# A fitted model's guesses for real and hypothetical materials

formula, symmetry, functional, G-modulus [GPa]
Sr₂SnGa₃Al₄ intermetallic, P4̄m2, ML-DFT (r2SCAN), 29
lanthanum yttrium aluminum telluride (La₃YAl₄Te₈), P4/mbm, ML-DFT (r2SCAN), 29
Er₃Sb₂S, Immm, ML-DFT (r2SCAN), 48
ThLi₅ intermetallic, P6/mmm, ML-DFT (r2SCAN), 12